Surrogate-model predictions (not first-principles results)

Task: estimate the ML-r²SCAN + SOC result for Br5FRb6 (C2/m, monoclinic).
Answer: linear-in-k valence-band spin-splitting parameter 0.0000 eV Å

Task: estimate the ML-DFT-r2SCAN result for MnPd14N (Amm2).
Answer: spin polarization P of the electric current 11 %

Task: estimate the ML-DFT-r2SCAN result for CaGa4Ni2Pd (R-3m, rhombohedral).
Answer: position of the lowest plasmon resonance 14.0 eV

Task: estimate the ML-DFT-r2SCAN result for Sr3Fe4O9 (P-1) (at 300 K).
Answer: κ-weighted median phonon speed 2.75 km s⁻¹

Task: estimate the ML-DFT-r2SCAN result for Mg2SSe (R-3m, rhombohedral).
Answer: energy of zero-point lattice vibrations 36.4 meV/atom

Task: estimate the ML-r²SCAN+rVV10 result for K2SrEuSb2 (P-4m2).
Answer: atomization energy per atom 2.96 eV/atom

Q: What does ML-DFT-r2SCAN give for Ba3Ga2Si3 (Cmcm, orthorhombic)?
A: The CIE 1976 lightness is 71.6.

Q: What does ML-DFT-r2SCAN give for La2Ta4MnGe3 (C2/m)?
A: The hyperbolic window width is 0.000 eV.

Task: estimate the ML-DFT-r2SCAN result for B24IrTi11 (R-3m, rhombohedral).
Answer: plasmonic FOM (−Re ε/Im ε) at 633 nm 0.06

Task: estimate the ML-DFT-r2SCAN result for Au2SnSr3 (C2/m, monoclinic).
Answer: estimated fundamental gap including spin–orbit effects 0.00 eV

Task: estimate the ML-r²SCAN+rVV10 with HSE06 band edges result for a TiO2 (101) (I4_1/amd)/LiCl (100) (Fm-3m) heterostructure, coincidence cell 2.
Answer: conduction-band edge of TiO2 above that of LiCl -4.73 eV

Q: What does ML-r²SCAN, against HSE06's band edges give for Al_Ti in N4Ti3 (P31c, trigonal)?
A: The depth of the defect's deepest level from the nearer band edge is 0.254 eV.

Task: estimate the ML-DFT-r2SCAN result for BrFO7Pb2Se2Ti (P2_1, monoclinic).
Answer: maximum longitudinal piezoelectric stress coefficient 1.53 C/m2

Task: estimate the ML-DFT-r2SCAN result for Al3IrSiSnY3 (P-6, hexagonal).
Answer: longitudinal sound velocity 5.57 km s⁻¹

Q: What does ML-DFT-r2SCAN give for Pd2Te7 (R-3, rhombohedral)?
A: The ρλ product along the best axis is 16.0 ×10⁻¹⁶ Ω m².

Task: estimate the ML-r²SCAN+U shifted to the HSE06 gap result for TlTeO3 (P63).
Answer: Vd 19.3